Estimates for ideal, clean interfaces

formula & method & remark & separation work [J/m2] \\
\hline
hexagonal Pt$_2$Si$_3$(10$\bar{1}$0) on a cubic CaS(100) substrate & ML-predicted r2SCAN+rVV10 & this method failed a lab check: work of separation & 0.83 \\
bcc V(110) on a D03 LaMg$_3$(100) substrate & ML-predicted r2SCAN+rVV10 & - & 2.54 \\